Machine-learning estimates, not calculations

| crystal | system | theory | remark | (+1/0) level measured from the valence band maximum [eV] |
|---|---|---|---|---|
| diamond | P replacing a C atom next to an extra, interstitial Cl atom | ML-estimated HSE06 | shallow levels aren't counted | 2.95 |